These calculated values have been blurred a little, so none is exact.

In the case of the N-N pair (NB–NB) in h-BN, the binding energy (positive if they attract) (between neutral defects) from approximate HSE06 is about -0.1 eV.
The approximate HSE06 result for the binding energy (positive if they attract) (Fermi level at the host's own trapped hole's level) of the Sc-Sc pair (ScZr–ScZr) in baddeleyite (ZrO2) (remark: the host may rearrange around Sc_Zr(+1)) is about 0.9 eV.
Result for B for Si in plane 2 (site 1, with 4 Si as neighbours) at a contact of amorphous Ti0.50Si0.50 on Si, sample 23, approximate r2SCAN (Ansatz, on VASP's structure) level, segregation energy from the bulk: -0.70 eV.
The free energy of segregation to grain boundaries that approximate r2SCAN assigns to K in Ti at 500 K is about -0.3 eV.
What does approximate r2SCAN give for the free energy of segregation to grain boundaries of Mg solute in Au at 900 K? about -0.3 eV.
Approximate r2SCAN+rVV10 | Mo(110)/MoSe2 monolayer | unrelaxed work of separation | 0.9 J/m²
In this work, the metastable transition level below conduction band (+1/0) for the S-Lu pair (SO–LuHf) in monoclinic HfO2 (remark: a level of Lu_Hf–S_O may be missing) at the approximate HSE06 level is 2.73 eV.
